# Properties predicted by machine learning for real and hypothetical materials (not first-principles results)

compound  theory  remark  formation energy [eV/atom]
a-Si–Sb–Se–S (16 at.% Si, 40 at.% Sb, 12 at.% Se and 32 at.% S)  ML-r2SCAN+rVV10  a learned potential made the glass  -0.29
amorphous Bi42Ta36Te22 oxide  ML-r2SCAN+rVV10  a learned potential made the glass  -2.03
a-W–Si–H (11 at.% W, 44 at.% Si and 45 at.% H, density 1.966 g/cm³)  ML-r2SCAN+rVV10  a learned potential made the glass  0.12
amorphous Cu43Hf30Y27 oxynitride with 50% N  ML-r2SCAN+rVV10  a learned potential made the glass  -2.05